CeHfO4 [P4_32_12], (103)-oriented surface by ML-r2SCAN meta-GGA → VBM depth below vacuum 6.5 eV
BaInGaO4 [P4_122], (210)-oriented surface by ML-r²SCAN+U → VBM depth below vacuum 5.1 eV
YFeO3 [Pnma], (010) surface by ML-r2SCAN meta-GGA → VBM depth below vacuum 5.4 eV
VO(SbO4) [Cc], (021)-oriented surface by ML-r2SCAN meta-GGA → VBM depth below vacuum 8.2 eV